1. MnMg2Te6 [C2/m, no. 12]: ML-r²SCAN+rVV10 plasma frequency 2.6 eV
2. ZnV5(PO4)4 [P-1]: ML-r²SCAN+U and HSE06 static permittivity 7
3. β-(AlxGa1−x)2O3 (x = 0.375)–β-AlxIn1−xGaO3 (x = 0.5) heterointerface (substrate: β-Al0.5Ga1.5O3(010)): an ML model of a dielectric-dependent hybrid+SOC (remark: this method failed a lab check) electron barrier from the first layer into the second -1.0 eV
4. PdCu2 [Immm], (110) surface: ML-r²SCAN surface energy 1.6 J/m2
5. NbPbBr6 [P-31c, no. 163], (0001) surface: ML-r²SCAN+rVV10 ionization energy 5.6 eV
6. molybdenum phosphide (10-11) [P-6m2] deposited on yttrium oxide (110) [Ia-3]: ML-r²SCAN+rVV10 (remark: this method failed a lab check) work of separation 1.5 J/m²
7. Zn5SnAs [P4/mmm], (112) surface: ML-r²SCAN work function 4.3 eV
8. Na2Ge3N3 [C2/m], Ge vacancy: ML-HSE (remark: further charges may be stable) transition level above valence band (+1/0) 0.6 eV